These notes report only estimates from a machine-learned model of what the named methods would give, not calculations or measurements. Some random noise has been added.

Estimated r2SCAN | the Co interstitial at the buried interface of Er5Si3 (Mn5Si3 type)-covered Si(111) (remark: an idealized interface) | best-site segregation energy | about -2.97 eV
Question: For the Nb3Pt (relaxed from COD 1538015)/Si(001) heterointerface hosting one F atom in an interstitial position (remark: an idealized interface), what is the segregation energy (best interface site versus semiconductor bulk, negative values favour pile-up) in estimated r2SCAN? Answer: about -1.6 eV.
Modelling In on the Si sublattice where Cr3Ge (A15) meets SiGe(001) (remark: an idealized interface) with estimated r2SCAN, one finds that the dopant segregation energy is -1.1 eV.
For reference, the estimated r2SCAN segregation energy for an extra Mn atom between lattice sites at the junction of RhO2 (relaxed from COD 1538934) and Si(110) (remark: an idealized interface) is -0.24 eV.
The estimated r2SCAN data give the interfacial segregation energy for an interface between Na (bcc) and Si(001) containing a single N interstitial (remark: an idealized interface) as -1.8 eV.
The estimated r2SCAN result for the energy of segregation (dopant at the optimal interface site minus dopant in the semiconductor) of a single Te atom replacing Si at the buried interface of Hf-covered Si(110) (remark: an idealized interface) is -2.42 eV.
The estimated r2SCAN value of the interface segregation energy (lowest-energy interface site minus semiconductor bulk site) for Be on the Si sublattice at the interface that Si(001) forms with Lu5Si3 (remark: an idealized interface) is about -2.0 eV.
Our estimated r2SCAN estimate of the interface segregation energy (referenced to the dopant inside the semiconductor, negative if the best interface site attracts it) for a single S atom replacing Si at the interface of Si(110) with an overlayer of YIn3 (remark: an idealized interface) is -3.2 eV.
With estimated r2SCAN, the bulk-to-interface segregation energy for interstitial Ni at the interface between Pt3Sn and Si(001) (remark: an idealized interface) is -1.9 eV.
Within the estimated r2SCAN approximation, the segregation energy for a single Au interstitial at an interface site in the Bi (arsenic type)/Si(111) stack (remark: an idealized interface) takes the value -2.6 eV.
Question: For a substitutional C atom at an interface site in the TiB (relaxed from COD 9008946)/Si(001) stack (remark: an idealized interface), what is the bulk-to-interface transfer energy (dopant energy at the best interface site minus that in the semiconductor) in estimated r2SCAN? Answer: about -1.17 eV.
